Output of a DFT surrogate for possibly hypothetical materials.

film of CuAl2(101) on SrCN2(01-12) by ML-r²SCAN+rVV10 (remark: this method failed a lab check) -> work of separation per unit area 0.8 J/m^2
P63/mmc AuSn(10-10) on P-6m2 WC(10-10) by ML-r²SCAN+rVV10 (remark: this method failed a lab check) -> work of separation per unit area 1.9 J/m^2
P-3m1 Pd3P2S8(0001) on Fm-3m DyH2(111) by ML-r²SCAN+rVV10 (remark: this method failed a lab check) -> work of separation per unit area 1.2 J/m^2
film of cubic TaN(100) on InGaSb2(100) [zincblende (110)] by ML-r²SCAN+rVV10 (remark: this method failed a lab check) -> work of separation per unit area 1.2 J/m^2
film of MgO(100) on Sb2TeSe2(0001) by ML-r²SCAN+rVV10 (remark: this method failed a lab check) -> work of separation per unit area 0.3 J/m^2
F-43m AlSb(110) on P63/mmc Mo2GaC(10-10) by ML-r²SCAN+rVV10 (remark: this method failed a lab check) -> work of separation per unit area 1.2 J/m^2
Fm-3m Co2MnSi(211) on P21 HfZrO4(10-2) [ferroelectric hafnia (210)] by ML-r²SCAN+rVV10 (remark: this method failed a lab check) -> work of separation per unit area 1.9 J/m^2
Pmn21 Cu2MgSiS4(110) on I-42d SiO2(110) by ML-r²SCAN+rVV10 (remark: this method failed a lab check) -> work of separation per unit area 1.1 J/m^2